{"formula": "Na2Zn3SiSe6", "sg": "P63mc", "xc": "ML-r²SCAN", "electronic permittivity": 5.38}
{"formula": "FrGaF4·2H2O", "sg": "C2/c", "xc": "ML-r²SCAN", "hole mass [m_e]": 13.8}
{"formula": "amorphous Si70P30 oxynitride with 33% N", "xc": "ML-r²SCAN", "remark": "a learned potential made the glass", "static dielectric constant": 5.28}
{"formula": "tetragonal Rb2Cs2TeSe", "sg": "P4mm", "xc": "ML-r2SCAN+rVV10", "hole mass [m_e]": 2.47}